# Output of a DFT surrogate for known or invented materials (not simulated directly)

[ML-r2SCAN with HSE06 band edges] Ag3Sn on InP(001) (remark: this method failed a lab check): Schottky barrier height for electrons = 0.43 eV
[ML-r2SCAN+rVV10 and HSE06] Sn2PtSe4S2 (C2/m): electronic contribution to the dielectric constant = 9.7